Machine-learning estimates, not calculations

Within ML-estimated r2SCAN+rVV10, an YSi(001)/Er(0001) stack is found to have a work of separation (WoS) of 2.23 J m⁻². Within ML-estimated r2SCAN+rVV10, a monoclinic HfZrO$_{4}$(001) [ferroelectric hafnia (100)]/TbN(100) stack is found to have a work of separation (WoS) of 1.82 J m⁻².